According to ML-r2SCAN+rVV10, monolayer BiOCl on graphite has an unrelaxed W_sep of 0.25 J/m^2. At the ML-r2SCAN+rVV10 level, the NiSi2(111)/WSi2N4 monolayer junction shows an unrelaxed W_sep of 0.32 J/m^2. At the ML-r2SCAN+rVV10 level, monolayer ZrS3 on Ga(010) shows an unrelaxed W_sep of 0.88 J/m^2. According to ML-r2SCAN+rVV10, the TiSe2/BiOCl monolayer junction has an unrelaxed W_sep of 0.22 J/m^2. According to ML-r2SCAN+rVV10, the AuIn2(111)/Bi2Se3 monolayer junction has an unrelaxed W_sep of 0.50 J/m^2. According to ML-r2SCAN+rVV10, the NbN(100)/SnS monolayer junction has an unrelaxed W_sep of 1.60 J/m^2. According to ML-r2SCAN+rVV10, the AuAl2(111)/antimonene monolayer junction has an unrelaxed W_sep of 0.87 J/m^2. At the ML-r2SCAN+rVV10 level, the AuIn2(111)/h-BN monolayer junction shows an unrelaxed W_sep of 0.28 J/m^2. According to ML-r2SCAN+rVV10, the Cd(10-10)/phosphorene monolayer junction has an unrelaxed W_sep of 0.51 J/m^2. According to ML-r2SCAN+rVV10, monolayer GeS on ZrC(100) has an unrelaxed W_sep of 1.03 J/m^2. At the ML-r2SCAN+rVV10 level, the Au(110)/arsenene monolayer junction shows an unrelaxed W_sep of 1.00 J/m^2. According to ML-r2SCAN+rVV10, monolayer ZrS3 on PdTe2 has an unrelaxed W_sep of 0.29 J/m^2. At the ML-r2SCAN+rVV10 level, the Os(0001)/GaTe monolayer junction shows an unrelaxed W_sep of 1.24 J/m^2. According to ML-r2SCAN+rVV10, monolayer SnS on Al(110) has an unrelaxed W_sep of 0.94 J/m^2. At the ML-r2SCAN+rVV10 level, the CoSi2(110)/ZrS2 monolayer junction shows an unrelaxed W_sep of 0.78 J/m^2. According to ML-r2SCAN+rVV10, the CoSi2(111)/MoSSe monolayer (S side down) junction has an unrelaxed W_sep of 0.41 J/m^2.